Surrogate-model predictions

compound  functional  remark  work of separation [J/m²]
P-3m1 PtSe2(0001) on R-3c NaNO3(0001)  estimated r²SCAN+rVV10  this method failed a lab check: work of separation  0.19
high-temperature BaGeO3(001)/trigonal SrMg2Sb2(0001)  estimated r²SCAN+rVV10  -  0.82
cubic YB12(111)/full-Heusler Co2FeAl(111)  estimated r²SCAN+rVV10  -  4.89
tetragonal WB(001)/chalcopyrite CuBS2(103)  estimated r²SCAN+rVV10  this method failed a lab check: work of separation  1.37
V(110)/In2O3(11−20) (corundum structure)  estimated r²SCAN+rVV10  this method failed a lab check: a work of adhesion's change between two substrates  4.28
CrB-type TaB(010)/rutile-type IrO2(101)  estimated r²SCAN+rVV10  -  5.56
Im-3m W(110) on Fm-3m SrPo(100)  estimated r²SCAN+rVV10  this method failed a lab check: work of separation  1.28
R-3m CuRhO2(10-14) on Fm-3m ZrO2(110)  estimated r²SCAN+rVV10  -  1.03
Ir(001)/K-terminated KMgF3(001) (cubic perovskite structure)  estimated r²SCAN+rVV10  this method failed a lab check: a work of adhesion's change between two substrates  0.42
fcc Cu(111)/A15 Nb3Au(111)  estimated r²SCAN+rVV10  -  3.52
P63/m Si3N4(10-10) on P-3m1 CaI2(0001)  estimated r²SCAN+rVV10  -  0.25
full-Heusler Co2MnGe(110)/tetragonal Sr3Ti2O7(001)  estimated r²SCAN+rVV10  this method failed a lab check: work of separation  1.31
hexagonal Hf(0001)/rhombohedral Y6WO12(11-20)  estimated r²SCAN+rVV10  this method failed a lab check: work of separation  1.84
R-3c FeBO3(10-11) on I4mm Pb2ZrTiO6(100) [perovskite (110)]  estimated r²SCAN+rVV10  -  1.39
chalcopyrite-type ZnSnSb2(110)/trigonal SrSb2O6(10-11)  estimated r²SCAN+rVV10  -  0.83
Fm-3m Ni(110) on P63/mmc BaAgSb(10-10)  estimated r²SCAN+rVV10  this method failed a lab check: work of separation  1.67
tetragonal MnPd(001)/orthorhombic Bi2SiO5(110)  estimated r²SCAN+rVV10  this method failed a lab check: work of separation  1.79
cubic InSb(110)/orthorhombic Na2PtO2(010)  estimated r²SCAN+rVV10  -  0.57
orthorhombic Sr2In2O5(100)/tetragonal BiOBr(001)  estimated r²SCAN+rVV10  -  0.46
cubic TmMg(100)/CsCl-type TiTc(100)  estimated r²SCAN+rVV10  -  3.67
orthorhombic Ta5B6(010)/TiO2(100) (P42/mnm)  estimated r²SCAN+rVV10  this method failed a lab check: work of separation  1.41
hexagonal NbN(10-10)/monoclinic ScTaO4(110)  estimated r²SCAN+rVV10  this method failed a lab check: work of separation  1.19
cubic TiN(100)/rhombohedral CuFeO2(01-12)  estimated r²SCAN+rVV10  this method failed a lab check: work of separation  2.14
rhombohedral Bi4Se3(0001)/413 MAX phase AlTi4N3(0001)  estimated r²SCAN+rVV10  -  3.35
tetragonal CoPt(001)/hexagonal NbB2(0001)  estimated r²SCAN+rVV10  -  5.79
cubic LaH2(111)/CsCl-type HoRh(100)  estimated r²SCAN+rVV10  -  2.67
cubic HfC(100)/trigonal Ho2O2Se(01-11)  estimated r²SCAN+rVV10  this method failed a lab check: work of separation  1.05
MgCu2-type YPt2(111)/cubic Ca(100)  estimated r²SCAN+rVV10  -  2.5
trigonal ZrS2(0001)/tetragonal RbAlF4(100)  estimated r²SCAN+rVV10  -  0.21
orthorhombic V2B3(010)/TaN(10-10) (P-6m2)  estimated r²SCAN+rVV10  -  5.27
face-centered cubic Pb(100)/tetragonal Y2BiO2(103)  estimated r²SCAN+rVV10  -  0.7
rhombohedral Ni3C(10-14)/cubic ScS(100)  estimated r²SCAN+rVV10  -  2.83